Estimated by a model fitted to DFT

Within ML-predicted r²SCAN+rVV10, the Na (110)/YF3 (001) (β-YF3 structure) interface (remark: this method failed a lab check: a work of adhesion's change between two substrates) is found to have a work of separation (WoS) of 0.7 J/m2.
a cubic Al (100)/orthorhombic FeAl6 (001) stack was studied in ML-predicted r²SCAN+rVV10, where its work of interfacial separation equals 1.9 J/m2.